Q: What does an ML model of the study of adsorption in HSE06+D4 (starting from r²SCAN+rVV10's structures) give for the (010) surface of SbPSeS2 [P21/c]?
A: The ΔE_ads(CO) at the HSE06-D4 level is -0.18 eV.

Task: estimate the ML-DFT (r2SCAN) result for a (041) slab of intermetallic InIrGa₄ [Pbam].
Answer: E_ads of NH₃ (r2SCAN) -0.84 eV

Task: estimate the ML-RPBE result for a (014) slab of intermetallic YCoGa [Pnma].
Answer: *CO adsorption energy ΔE from RPBE -2.01 eV

Q: What does ML-RPBE give for the (001) surface of Sn7PdZn6Te [P4mm]?
A: The *CO adsorption energy ΔE from RPBE is -0.14 eV.

Q: What does ML-DFT (r2SCAN) give for the (111) surface of Sr3Bi2AsPt3 [Pm]?
A: The DFT-r2SCAN adsorption energy of atomic hydrogen is -0.41 eV.

Task: estimate the ML-RPBE result for a (021) slab of barium cadmium phosphide (Ba₂CdP₂) [Ibam].
Answer: *OH adsorption energy ΔE from RPBE -0.45 eV

Q: What does ML-DFT (r2SCAN) give for a (110) slab of iron iridium carbide (FeIr₃C) [Pm3̄m]?
A: The DFT-r2SCAN adsorption energy of atomic hydrogen is -0.69 eV.

Task: estimate the ML model of the study of adsorption in HSE06+D4 (starting from r²SCAN's structures) result for a (100) slab of PdSiGe [P2₁3].
Answer: energy of adsorption of hydrogen from D4-corrected HSE06 -0.28 eV

Task: estimate the ML-BEEF-vdW, on RPBE's structures result for a (101̄0) slab of copper titanium nitride (CuTi₄N₃) [P6₃/mmc].
Answer: E_ads(S) from BEEF-vdW -2.83 eV

Task: estimate the ML model of the study of adsorption in HSE06 (starting from r²SCAN's structures) result for a (010) slab of calcium strontium hafnium oxide (CaSrHf₂O₆) [Pmc2₁].
Answer: energy of fluorine adsorption with the Heyd–Scuseria–Ernzerhof (HSE06) functional 0.25 eV

Q: What does an ML model of the study of adsorption in HSE06 (starting from r²SCAN's structures) give for a (112) slab of barium niobium sulfide (Ba₃Nb₂S₇) [I4/mmm]?
A: The energy of sulfur adsorption with the Heyd–Scuseria–Ernzerhof (HSE06) functional is -0.52 eV.

Q: What does ML-RPBE give for a (111̄) slab of La₃Co₅C₂F₃ [Pm]?
A: The RPBE-calculated carbon adsorption energy ΔE_C* is 2.18 eV.